Properties predicted by machine learning for materials that may not exist:

* TeCd5Se8 (space group No. 111): ML-r²SCAN shifted to the HSE06 gap n(E ⊥ c) at 589 nm 3.05
* RbBiS2 (space group R-3m): ML-r²SCAN+rVV10 shifted to the HSE06 gap n(E ⊥ c) at 589 nm 3.16
* BiZrSbO6 (space group No. 163): ML-r²SCAN shifted to the HSE06 gap with spin–orbit coupling n(E ⊥ c) at 589 nm 2.25
* GdLaO2Se (space group No. 156): ML-r²SCAN shifted to the HSE06 gap n(E ⊥ c) at 589 nm 2.34
* LiZnGaF6 (space group No. 163): ML-r²SCAN shifted to the HSE06 gap n(E ⊥ c) at 589 nm 1.47
* K2VPN4 (space group I-4): ML-r²SCAN shifted to the HSE06 gap n(E ⊥ c) at 589 nm 2.61
* PbSnO3 (space group R-3c): ML-r²SCAN shifted to the HSE06 gap n(E ⊥ c) at 589 nm 2.40
* Cs4RbKAs2 (space group No. 187): ML-r²SCAN+rVV10 shifted to the HSE06 gap n(E ⊥ c) at 589 nm 2.15